Calculated results with some random noise added

1. monoclinic HfO2, F–Lu complex (F_O–Lu_Hf): approximate HSE06 E(0/1+) - E_VBM 0.06 eV
2. low quartz (SiO2), Ga–S complex (Ga_Si–S_O): approximate HSE06 E(1+/2+) - E_VBM 1.5 eV
3. hexagonal BN, N–vacancy complex (N_B–V_B): approximate HSE06 (remark: N_B–v_B(+3) can rearrange into a lower defect; a lower state of N_B–v_B(+3) may be missing; N_B–v_B(+3) may not be converged; N_B–v_B(+2) may not be converged) E(2+/3+) - E_VBM 0.6 eV
4. ZrHfO4 (space group Pc), La–Si complex (La_Zr–Si_Hf), atomically ordered alloy: approximate HSE06 (remark: the host may rearrange around La_Zr–Si_Hf(+1); the host may rearrange around La_Zr–Si_Hf(+2)) E(1+/2+) - E_VBM 0.44 eV
5. zinc-blende GaSb (space group F-43m), Zn on Ga's site next to a vacancy of Ga: approximate HSE06 (remark: the host may rearrange around Zn_Ga–v_Ga(0)) E(2-/0) - E_VBM -0.21 eV
6. diamond cubic Si (space group Fd-3m), Au–In complex (Au_Si–In_Si): approximate HSE06 E(2-/1-) - E_VBM 0.97 eV
7. baddeleyite (ZrO2), Si–F complex (Si_Zr–F_i): approximate HSE06 (remark: the host may rearrange around Si_Zr–F_i(0); Si_Zr–F_i can rearrange into a lower defect) E(1-/0) - E_VBM 0.93 eV
8. zinc-blende GaAs (space group F-43m), Te–vacancy complex (Te_As–V_As): approximate HSE06 (remark: the host may rearrange around Te_As–v_As(0); Te_As–v_As can rearrange into a lower defect) E(0/2+) - E_VBM 0.15 eV
9. quartz-type GeO2, vacancy on the O sublattice (V_O): approximate HSE06 E(0/2+) - E_VBM 2.5 eV
10. monoclinic Ga2O3, Be–vacancy complex (Be_Ga–V_Ga): approximate HSE06 (remark: Be_Ga–v_Ga can rearrange into a lower defect) E(3-/2-) - E_VBM 2.17 eV